Surrogate-model predictions

* cubic Sc₂O₃, Lu_Sc-Crᵢ complex: ML-DFT-HSE06 (remark: shallow levels aren't counted) (+2/+1) CTL below the CBM 2.76 eV
* cubic diamond (C), Bi_C-Cᵢ complex: ML-estimated DFT-HSE06 (remark: shallow levels aren't counted) (0/−1) CTL below the CBM 1.76 eV